# A fitted model's guesses for known or invented materials (not first-principles results)

ML-r²SCAN run on Ir (Fm-3m), Fe as a dilute alloying solute finished: heat of solution ΔH_sol from the pure element = -0.38 eV
ML-r²SCAN run on BaSr2H6 (Immm) finished: electron effective mass = 0.54 m_e